Estimates, from a fitted model

# ML-estimated band gap E_g [eV]; ML-estimated bulk modulus [gigapascals]; ML-estimated energy of formation [eV/at.]; ML-estimated volume per atom [Å^3]
Si3As4 | 1.10, 52, -0.12, 22.0
CoHg3(SeBr2)2 | 2.04, 21.7, -0.53, 28.8
La0.2Nd1.8Hf2O7 | 5.07, 175, -3.85, 13.84
In0.9989Mn0.0011N | 0.79, 130, -0.08, 15.32
Ca0.5GeN2Sr0.5 | 3.38, 117, -0.81, 13.98
Zr0.08Ti0.92O2 | 3.19, 191, -3.29, 10.81
Zn0.17Cd0.83Ga2Se4 | 2.38, 43.0, -0.75, 25.1
Ir0.67Se0.04S1.96 | 1.58, 122, -0.47, 16.68
Be0.3Zn0.7O | 4.17, 156, -2.18, 10.32
TbSBr | 3.38, 29.9, -2.30, 28.3
CP3N4I5.6Cl1.4 | 2.82, 11.1, -0.04, 29.1
KTi0.96Zr0.04AsO5 | 3.22, 71, -2.39, 14.52
TlP0.8As0.2O3 | 4.21, 30.8, -1.90, 16.25
Sn0.97Ge0.03Te | 0.23, 37.8, -0.30, 31.5
P2Ge3 | 0.94, 48.4, -0.10, 20.0
CuC0.99Cl0.99N0.99I0.01 (R3m) | 4.27, 27.0, -0.03, 18.19
Tl1.75Ag0.25Te | 0.50, 26.0, -0.27, 31.4
GaCsI3 | 2.30, 11.6, -1.11, 43.6
Cd0.88Zn0.12Te0.96Se0.04 | 1.55, 42.4, -0.52, 32.5
ReSrH9 | 3.73, 26.5, -0.22, 9.66
Y0.1Er0.9In3S6 | 1.30, 72, -1.13, 22.1
Sr2Sb1.75P0.25Se3O2 | 1.75, 36.6, -1.66, 24.2
ClSb | 1.53, 17.2, -0.55, 30.1
Sr0.7K2Ba0.3P2S6 | 3.87, 21.7, -1.24, 26.3